Task: estimate the ML-r2SCAN with HSE06 band edges result for an erbium-on-strontium substitution (Er_Sr) in Sr₂BaO₃ [Immm, orthorhombic] (remark: further charges may be stable; 4f levels left out).
Answer: (+1/0) CTL above the VBM 3.9 eV

Q: What does ML-DD-RSH-CAM give for a fluorine-on-oxygen substitution (F_O) in Y₂O₃ [C2/m, monoclinic] (remark: further charges may be stable)?
A: The (+1/0) CTL above the VBM is 6.3 eV.

Task: estimate the ML-r2SCAN with HSE06 band edges result for a sulfur-on-fluorine substitution (S_F) in KHF₂ [I4/mcm, tetragonal] (remark: further charges may be stable).
Answer: (+1/0) CTL above the VBM 4.1 eV

Task: estimate the ML-r2SCAN+rVV10 with HSE06 band edges result for a phosphorus-on-copper antisite defect (P_Cu) in CuSi₂P₃ [Cc, monoclinic] (remark: further charges may be stable).
Answer: (+1/0) CTL above the VBM 0.8 eV